These calculated values have been blurred a little, so none is exact.

For Se_Ge in the film at the a-Ti0.50(Si,Ge)0.50/Si0.5Ge0.5 interface (wide sample 9, site 11, coordinated by 4 Ti), the change in electron Schottky barrier height expected from approximate r2SCAN (VASP, relaxed) is about 0.0 eV.
Checked the approximate r²SCAN segregation energy at the most favourable site for Pd in Rh at 450 K and got about -0.20 eV.
With the approximate HSE06 functional, the energy of segregation to the interface from within In0.5Ga0.5P for the copper interstitial at the interface between In0.5Ga0.5P and the GaAs(001) substrate (incorporated dose: 1.56x10^14 at/cm2) works out to about 0.14 eV.
For In_i diffusion in lanthanum aluminum oxide (LaAlO3) (R-3c, rhombohedral, singly positive) (remark: r2SCAN's barrier changed by -0.31 eV from the smaller supercell to the larger, so it may not be converged in the cell's size), we find the approximate r²SCAN 2D migration barrier in the (0 0 1) plane to be about 1.15 eV.
The predicted solute partitioning energy from silicon into Si0.5Ge0.5 for Li as an interstitial at the interface of Si0.5Ge0.5 on Si(110) (1.19×10¹⁴ per cm²) (remark: the alloy is an ordered stand-in), using approximate r²SCAN, is -0.1 eV.
When Au_i diffusion in ZrSiO4 (I4_1/amd, zircon-type, singly positive) is treated with approximate r²SCAN, the barrier to migration in the [0 0 1] direction is 0.4 eV.
Checked the approximate HSE06 binding energy (Fermi energy at mid-gap, energy cost of separating the pair) for F on O's site next to Ga on Al's site in α-Al2O3 (R-3c) and got 0.38 eV.
The migration barrier for 3D diffusion obtained with approximate r²SCAN for Si_i diffusion in indium phosphide (InP) (F-43m, zinc-blende, doubly positive) is 1.1 eV.
We consider Mg on Ga's site next to S on P's site in zinc-blende GaP (F-43m), for which the approximate HSE06 binding energy (neutral pair from neutral constituents, energy cost of separating the pair) is 3.2 eV.
Using approximate HSE06, we find that the binding energy (neutral pair from neutral constituents, energy cost of separating the pair) for C on O's site next to Mg on Si's site in alpha-quartz SiO2 (P3221) (remark: the host may rearrange around Mg_Si(0)) is 5.5 eV.
The approximate r²SCAN functional places the binding energy (C_O^0 + C_O^0 ⇌ (C_O–C_O)^0, energy cost of separating the pair) for a nearest-neighbor C_O–C_O pair in alpha-Al2O3 (R-3c) (remark: a level of C_O–C_O may be missing) at 3.81 eV.
The metastable (2+/3+) thermodynamic transition level below the conduction band edge that approximate HSE06 assigns to a nearest-neighbor V_O–P_Si pair in ZrSiO4 (I4_1/amd) is about 3.56 eV.
The value we adopt for the approximate r²SCAN relative energy of the most stable configuration found at 3.73 Å separation (q = +1, closest pair set to zero) of a nearest-neighbor V_O–Y_Hf pair in monoclinic HfO2 (P2_1/c) is about 0.41 eV.
If you need the energy at the Ga site in bulk In0.5Ga0.5As relative to the main interface site for Zn in place of Al, Ga or In at the interface of In0.5Al0.5As on In0.5Ga0.5As(001) (1.44×10¹⁴ per cm²), approximate r²SCAN gives about -0.01 eV.
